Estimates, from a fitted model

Columns: ML-estimated heat of formation [eV/atom]; ML-estimated Debye temperature [kelvin]; ML-estimated rigidity [GPa]; ML-estimated volume per atom [Å³]; ML-estimated melting point [K]
iron aluminum gadolinium oxide (Fe2.81Al0.072Gd0.008O4) -1.7 560 69 10.18 1731
rubidium gadolinium fluoride (RbGdF4) -4.0 280 24.0 16.68 1237
Pb0.8Ge0.2 0.06 110 11.5 30.9 495
VCl4 (vanadium tetrachloride) -1.3 180 6.9 24.7 463
strontium nickel oxide (Sr0.97Ni0.03O) -3.0 420 58 16.84 2512
Se0.1Te0.9 -0.03 150 15.5 32.7 667
F4KLu -4.0 300 25.2 15.43 1287
PrHo -0.07 160 19.1 32.5 1345
PtPd7 intermetallic -0.03 270 53 14.82 1771
RbIF2 -2.0 150 8.1 24.0 574
sodium europium oxide (NaEuO2) -2.8 370 47.6 14.39 1932
PdPb2O4 -1.0 230 27.9 15.05 1138
GdBe -0.10 290 37.9 20.4 1442
TaAu0.9Ag0.1 intermetallic -0.12 250 69 17.34 1957
Bi3BrO7 -0.79 220 23.0 16.40 991
rhodium sulfide (Rh7S3) -0.29 340 67 14.42 1476